## amorphous Sc72Si28 oxynitride with 47% N
ML-r²SCAN results
remark: a learned potential made the glass
low-frequency dielectric constant: 18.5

## amorphous Ge74Pb26 oxide
ML-r²SCAN results
remark: a learned potential made the glass
low-frequency dielectric constant: 10.1